The following values are all machine-learning estimates of the named functional's results, rather than calculations or measurements. Some random noise has been added.

What does ML-r2SCAN+rVV10 give for the interfacial work of separation of Pd(001)/SnO2(101) with 7.4e14 atoms/cm² of carbon between film and substrate (remark: this method failed a lab check: a work of adhesion's change between two substrates)? 0.9 J/m².
Result for the oxygen interstitial at the interface of PdGe on Si(001) (remark: an idealized interface), ML-DFT-r2SCAN level, bulk-to-interface transfer energy (dopant energy at the best interface site minus that in the semiconductor): -0.1 eV.
For a single niobium interstitial at the boundary between Si(110) and a film of Pb (remark: an idealized interface), the ML-DFT-r2SCAN interfacial segregation energy is -1.4 eV.
According to ML-r2SCAN+rVV10, the relaxed interfacial work of separation for the interface between Ta(110) and Ta2O5(100) containing manganese at a coverage of 0.60 ML (remark: this method failed a lab check: a work of adhesion's change between two substrates) equals 2.4 J/m².
When the nearest-neighbour configuration of carbon on the Mo sublattice and the bismuth-on-S substitution in ML MoS2 is treated with ML-DFT-HSE06, the pairing energy (isolated neutral defects minus neutral pair, positive if bound) is 1.58 eV.
